Estimates, from a fitted model

For each compound: ML-estimated bulk modulus [GPa]; ML-estimated average volume per atom [Å³]; ML-estimated melting point T_m [K]
zinc copper oxide (ZnCuO2) = 130, 10.76, 1568
Ho3SiAg3Ge3O14 = 120, 13.13, 1452
Tb2ZnSn2 = 70, 24.6, 1572
aluminum tantalum hydride (Al5Ta2H5) = 110, 11.38, 1110
CeFe2B2C = 170, 11.26, 1833
gallium iridium selenide (Ga2Ir3Se9) = 74, 21.0, 1337
lanthanum germanide (La2Ge3) = 72, 24.5, 1506
CaCuAsCl = 56, 20.5, 1139
AlIn = 54, 21.5, 584
Fe1.79Mg0.21SiO4 = 150, 10.76, 1591
NiVPt intermetallic = 220, 13.03, 1737
EuGa6 intermetallic = 55, 20.7, 853
Ni0.37Gd0.63P6 = 66, 18.70, 1145
AlGeLaO5 (Pbam) = 140, 12.31, 1847
Cs2CoC4N4 = 26, 21.3, 744
Ca0.97Ti0.494V0.026Si1.5O5 = 130, 11.89, 1682